Surrogate-model predictions

P63/mmc Sr(0001) on P63/mmc K3As(10-10) by ML-estimated r2SCAN+rVV10 (remark: this method failed a lab check: work of separation) -> work of interfacial separation 0.3 J m-2
rhombohedral PdCoO2(0001) on a tetragonal Co2B(101) substrate by ML-estimated r2SCAN+rVV10 -> work of interfacial separation 4.8 J m-2
rhombohedral CaSnF6(01-12) on a cubic ZnAl2O4(111) substrate by ML-estimated r2SCAN+rVV10 -> work of interfacial separation 2.1 J m-2
Ccce AuSn4(001) on R-3m TlErS2(0001) by ML-estimated r2SCAN+rVV10 (remark: this method failed a lab check: work of separation) -> work of interfacial separation 0.4 J m-2
hexagonal Ta2AlC(0001) on a cubic CdF2(111) substrate by ML-estimated r2SCAN+rVV10 (remark: this method failed a lab check: work of separation) -> work of interfacial separation 2.1 J m-2
α-V3S(110) on a cubic ScAuSn(110) substrate by ML-estimated r2SCAN+rVV10 (remark: this method failed a lab check: work of separation) -> work of interfacial separation 2.4 J m-2
Pnma SrHfO3(101) on Pnma LaAsTe(001) by ML-estimated r2SCAN+rVV10 -> work of interfacial separation 1.4 J m-2
body-centered cubic Na(110) on a tetragonal Pr2O2Te(103) substrate by ML-estimated r2SCAN+rVV10 (remark: this method failed a lab check: work of separation) -> work of interfacial separation 0.6 J m-2
cubic ScB12(111) on a face-centered cubic Rh(111) substrate by ML-estimated r2SCAN+rVV10 -> work of interfacial separation 5.9 J m-2
cubic Fe4N(100) on a zinc-blende BN(110) substrate by ML-estimated r2SCAN+rVV10 (remark: this method failed a lab check: work of separation) -> work of interfacial separation 3.1 J m-2
Im-3m Nb(100) on Pnnm CaCl2(100) by ML-estimated r2SCAN+rVV10 (remark: this method failed a lab check: work of separation) -> work of interfacial separation 0.6 J m-2
tetragonal Mo5Si3(101) on a hexagonal Ti3Se4(10-10) substrate by ML-estimated r2SCAN+rVV10 -> work of interfacial separation 2.4 J m-2
CaCu5-type ThIr5(10-10) on a tetragonal Sr4P2O(110) substrate by ML-estimated r2SCAN+rVV10 (remark: this method failed a lab check: work of separation) -> work of interfacial separation 2.1 J m-2
face-centered cubic Au(111) on a hexagonal Tc(0001) substrate by ML-estimated r2SCAN+rVV10 -> work of interfacial separation 3.3 J m-2
cubic HfRu(110) on an inverse perovskite Ti3AlN(110) substrate by ML-estimated r2SCAN+rVV10 -> work of interfacial separation 4.2 J m-2
B2 YbIn(110) on a rhombohedral NaNO3(10-11) substrate by ML-estimated r2SCAN+rVV10 (remark: this method failed a lab check: work of separation) -> work of interfacial separation 1.2 J m-2
hexagonal Ti(10-10) on a wolframite-type ZnWO4(010) substrate by ML-estimated r2SCAN+rVV10 (remark: this method failed a lab check: work of separation) -> work of interfacial separation 3.2 J m-2
body-centered cubic Ta(111) on a tetragonal K2PdCl4(100) substrate by ML-estimated r2SCAN+rVV10 (remark: this method failed a lab check: work of separation) -> work of interfacial separation 1.5 J m-2
orthorhombic Nb3B4(001) on a cubic TmAu(100) substrate by ML-estimated r2SCAN+rVV10 -> work of interfacial separation 3.4 J m-2
Ir(001) on ZrC(110) (rock salt structure) by ML-estimated r2SCAN+rVV10 (remark: this method has passed no lab check, and failed one on pairs that react) -> work of separation (WoS) 5.4 J m-2
Fm-3m K2PtCl6(100) on P42/mnm MnF2(110) by ML-estimated r2SCAN+rVV10 -> work of interfacial separation 0.3 J m-2
P4/mmm MnAl(201) on R-3m RbErO2(10-14) by ML-estimated r2SCAN+rVV10 (remark: this method failed a lab check: work of separation) -> work of interfacial separation 1.2 J m-2
face-centered cubic Pt(111) on a rhombohedral CaMgC2O6(10-11) substrate by ML-estimated r2SCAN+rVV10 (remark: this method failed a lab check: work of separation) -> work of interfacial separation 0.6 J m-2
cubic Mo3Si(110) on an orthorhombic CrB(010) substrate by ML-estimated r2SCAN+rVV10 -> work of interfacial separation 5.6 J m-2
wurtzite-derived Zn2PN3(100) on an anosovite-type Ta3N5(110) substrate by ML-estimated r2SCAN+rVV10 -> work of interfacial separation 1.6 J m-2
trigonal Ta2C(0001) on a hexagonal AlN(0001)B substrate by ML-estimated r2SCAN+rVV10 (remark: this method failed a lab check: work of separation) -> work of interfacial separation 4.4 J m-2
tetragonal Hf5Te4(110) on a rhombohedral Ni3C(11-23) substrate by ML-estimated r2SCAN+rVV10 -> work of interfacial separation 2.4 J m-2
B1 MgO(100) on a rhombohedral KLaS2(10-14) substrate by ML-estimated r2SCAN+rVV10 -> work of interfacial separation 0.4 J m-2
rhombohedral B6As(01-12) on an antifluorite Be2C(111) substrate by ML-estimated r2SCAN+rVV10 -> work of interfacial separation 2 J m-2
Y(0001) on Sr-ended SrVO3(001) (cubic perovskite structure) by ML-estimated r2SCAN+rVV10 (remark: this method has passed no lab check, and failed one on pairs that react) -> work of separation (WoS) 1.4 J m-2
monoclinic SrBi2O4(100) on an orthorhombic GaO2H(100) substrate by ML-estimated r2SCAN+rVV10 -> work of interfacial separation 0.3 J m-2
Immm RbO(011) on P63mc ZnO(11-20) by ML-estimated r2SCAN+rVV10 -> work of interfacial separation 0.4 J m-2